Predictions of a model fitted to DFT

[ML-r²SCAN] (Cs,Nb)O_x-inserted amorphous SiO2/HfO2 (inserted cations: 50% Cs, 50% Nb) (remark: a learned potential made the glass; this method failed a lab check; the HfO2 is largely crystalline): shift in threshold voltage = -1.214 V
[ML-r2SCAN+U] RuIn2SbO8 (Cmmm): ΔE_f = -1.56 eV/atom